Surrogate-model predictions

PrCd(110) on top of TaB2(10-11) by surrogate r²SCAN+rVV10 => work of separation 2.4 J/m2
WC(11-20) on top of tetragonal MoO2(100) by surrogate r²SCAN+rVV10 => work of separation 3.9 J/m2
MnAl(001) on top of SnO(001) by surrogate r²SCAN+rVV10 (remark: this method failed a lab check: work of separation) => work of separation 1.5 J/m2